Properties predicted by machine learning

Q: What does ML-DFT (r2SCAN) give for Pd$_{14}$GaPb (P4/mmm)?
A: The optical reflectivity R at 550 nm is 64.0 %.

Task: estimate the ML-DFT (r2SCAN) result for TiIr$_2$Ge$_2$ (P4/nmm).
Answer: optical reflectivity R at 550 nm 51.5 %

Task: estimate the ML-DFT (r2SCAN) result for Ni$_2$N (Fddd).
Answer: optical reflectivity R at 550 nm 50.7 %

Task: estimate the ML-r2SCAN+rVV10 result for SrCaNiTe$_3$ (P3m1).
Answer: optical reflectivity R at 550 nm 23.0 %

Q: What does ML-DFT (r2SCAN) give for Zn$_2$Ga$_6$Al (R3)?
A: The optical reflectivity R at 550 nm is 86.4 %.

Task: estimate the ML-DFT (r2SCAN) result for LiHf3Mg3GaSb (P-62m).
Answer: optical reflectivity R at 550 nm 56.3 %

Q: What does ML-DFT (r2SCAN) give for La$_3$Al$_4$Ge$_6$ (P$\bar{3}$m1)?
A: The optical reflectivity R at 550 nm is 45.1 %.

Task: estimate the ML-DFT (r2SCAN) result for HfIr$_2$Zn$_2$ (P4/nmm).
Answer: optical reflectivity R at 550 nm 55.3 %

Task: estimate the ML-r2SCAN+rVV10 result for Sr$_2$InBi$_3$ (C2/c).
Answer: optical reflectivity R at 550 nm 54.2 %

Task: estimate the ML-DFT (r2SCAN) result for Y$_2$Ni$_3$AgP$_4$ (P$\bar{4}$m2).
Answer: optical reflectivity R at 550 nm 47.8 %

Q: What does ML-DFT (r2SCAN) give for Y$_6$Cu$_5$Zn (Cm)?
A: The optical reflectivity R at 550 nm is 52.6 %.

Q: What does ML-DFT (r2SCAN) give for SmPdSn (Pnma)?
A: The optical reflectivity R at 550 nm is 41.9 %.

Q: What does ML-DFT (r2SCAN) give for CaNiRhSb$_2$ (P4/nmm)?
A: The optical reflectivity R at 550 nm is 44.4 %.

Task: estimate the ML-DFT (r2SCAN) result for Sr5CaY2ScP3Ir4 (P4mm).
Answer: optical reflectivity R at 550 nm 39.9 %

Task: estimate the ML-DFT (r2SCAN) result for Ru2AuGa3 (P4/mmm).
Answer: optical reflectivity R at 550 nm 49.4 %

Task: estimate the ML-DFT (r2SCAN) result for Pr$_2$AlGe$_6$ (C2/m).
Answer: optical reflectivity R at 550 nm 55.2 %

Task: estimate the ML-DFT (r2SCAN) result for Ba$_2$Sr$_3$Mg$_3$GaPd (P1).
Answer: optical reflectivity R at 550 nm 56.1 %

Q: What does ML-DFT (r2SCAN) give for SrCu$_4$Ga$_4$ (I4/m)?
A: The optical reflectivity R at 550 nm is 64.7 %.

Task: estimate the ML-DFT (r2SCAN) result for Zr$_2$Pd$_4$Ga (C2/m).
Answer: optical reflectivity R at 550 nm 46.5 %

Q: What does ML-DFT (r2SCAN) give for RhPtGe (P4/nmm)?
A: The optical reflectivity R at 550 nm is 51.7 %.

Q: What does ML-r2SCAN+rVV10 give for Sc2As (Cmcm)?
A: The optical reflectivity R at 550 nm is 36.7 %.

Q: What does ML-DFT (r2SCAN) give for EuMnO3 (I4/mcm)?
A: The optical reflectivity R at 550 nm is 13.8 %.

Q: What does ML-DFT (r2SCAN) give for Sc2MgIn2 (P4/mbm)?
A: The optical reflectivity R at 550 nm is 50.3 %.

Task: estimate the ML-DFT (r2SCAN) result for LaPtPd (Imma).
Answer: optical reflectivity R at 550 nm 54.3 %